Crystal  Space group  Functional  Result
Y-Cu-Sn-Pt compound Y6Cu2Sn5Pt12  No. 166  ML-r2SCAN meta-GGA  enthalpy of formation -0.96 eV per atom
ThMgAsP  No. 166  ML-r2SCAN meta-GGA  r2SCAN electronic dielectric constant 9.8